Estimates, from a fitted model

# ML-estimated band-gap energy [eV]; ML-estimated volume per atom [Å^3]; ML-estimated formation enthalpy [eV per atom]
CoO3Sb is 2.37 11.91 -1.47
GaP4Se8 is 1.93 25.7 -0.24
Ga2Se6SnSr is 2.04 26.9 -0.98
Nd0.85Tb0.15N is 1.23 16.44 -1.67
Tl2BiSn0.54Ge0.46S4 is 1.41 26.4 -0.43
LuCu0.75Tl0.25S2 is 1.95 20.7 -1.55
RbPb2Cl1.8Br3.2 is 3.79 30.9 -1.33
CrO7Sb2Zn is 2.64 11.12 -1.85